Note: every value here is a machine-learned estimate of the named method's result; none was calculated or measured. Some random noise has been added.

Our estimated hybrid DFT (HSE06) estimate of the association energy (neutral pair from neutral constituents, positive if bound) for substitutional W next to interstitial Al in Ge is 2.34 eV.
The value we adopt for the estimated hybrid DFT (HSE06) binding energy of the complex for neutral pair from neutral constituents (energy cost of separating the pair) of C on O's site next to In on Mg's site in MgO (Fm-3m) is 5.4 eV.
The estimated r²SCAN+rVV10 number for the impurity-modified work of separation of the interface between Rh(111) and rock salt-structured TiN(001) containing 10.1 atoms/nm² of chlorine (remark: this method has passed no lab check, and failed one on pairs that react) is about 1.15 J/m^2.
For the relaxed separation energy per unit area for a film of Bi(0001) on rock salt-structured MgO(001) with sulfur impurities at 1.3e15 cm⁻² at the interface (remark: this method failed a lab check: a work of adhesion's change between two substrates), the estimated r²SCAN+rVV10 value is 0.4 J/m^2.
Going by estimated hybrid DFT (HSE06), the total neutral-cluster binding energy for the vacancy-dopant cluster Ge2Sn2V in diamond cubic Si (Fd-3m) should be 2.76 eV.
Checked the estimated hybrid DFT (HSE06) binding energy of the added interstitial for niobium at an interstitial site held at a vacancy whose nearest neighbours include two Bi in diamond cubic Si (remark: all defects neutral) and got about 2.2 eV.
For the (Ag_Si + Fe_Si) complex in zinc-blende Si0.5Ge0.5 (F-43m, #216, alloy with ordered site occupancy), estimated hybrid DFT (HSE06) gives the binding energy (positive if they attract) (between neutral defects) as about 0.40 eV.
For the association energy (neutral pair from neutral constituents, positive if bound) of an oxygen divacancy (V_O–V_O) in hafnon (hafnium silicate), estimated hybrid DFT (HSE06) yields 1.1 eV.
The estimated hybrid DFT (HSE06) value of the binding energy of the complex (positive if bound) for neutral defects for Fe on Ge's site next to Se on Ge's site in zinc-blende SiGe (F-43m, an ordered alloy) is 1.8 eV.
